compound & symmetry & case & method & defect formation enthalpy ΔH$_f$ [eV] \\
\hline
InLi$_2$Rh & R-3m, No. 166 & neutral vacancy on the In sublattice (VIn), In-rich conditions & ML-GGA-PBEsol & 2.10 \\